Ta2C(01-11) [P-3m1]/RbAgO(110) [I4/mmm] contact
functional: ML-r2SCAN+rVV10 with HSE06 band edges
remark: this method failed a lab check
ΦBn: 0.45 eV

PdSi [P4/mmm]
functional: ML-r2SCAN
room-temperature resistivity: 16.3 uOhm cm